Task: estimate the ML-r²SCAN+rVV10 result for a film of monoclinic Ga2O3 (100) on Y2O3 (110) (remark: this method failed a lab check).
Answer: separation work 1.31 J/m^2